Estimated by a model fitted to DFT

Formula & Method & Remark & Result \\
\hline
Ni₃Sn₄(001) (C2/m)/SiSe₂(110) (Ibam) & estimated r²SCAN+rVV10 & this method failed a lab check: work of separation & ideal work of separation (W_sep) 0.41 J/m^2 \\
TiRe(111) (Pm-3m)/AcH₂(111) (Fm-3m) & estimated r²SCAN+rVV10 & - & ideal work of separation (W_sep) 3.15 J/m^2 \\
TiAl₃(101) (I4/mmm)/In(101) (I4/mmm) & estimated r²SCAN+rVV10 & - & ideal work of separation (W_sep) 2.06 J/m^2 \\
Pd(111) on KBr(110) (rock salt structure) & estimated r²SCAN+rVV10 & this method failed a lab check: a work of adhesion's change between two substrates & separation work 0.63 J/m^2 \\